Properties predicted by machine learning for possibly hypothetical materials (not calculations):

ML-DFT-r2SCAN run on FrCu3Ge2O4 [P21/c], (001) face finished: E_surf = 0.19 J/m^2
ML-DFT-r2SCAN run on Mg3Si2 [P21/m], (10-1) face finished: E_surf = 0.74 J/m^2
ML-DFT-r2SCAN run on Mg4In3 [P63/m], (21-30) face finished: E_surf = 0.59 J/m^2
ML-DFT-PBEsol run on Sc4Te [Cmce], (221) face finished: E_surf = 1.08 J/m^2